# Machine-learning estimates for possibly hypothetical materials (not first-principles results)

According to ML-r²SCAN, Pd6Pt2Cu (C2/m) has a resistivity–mean free path product (ρλ) of 8.8 ×10⁻¹⁶ Ω m².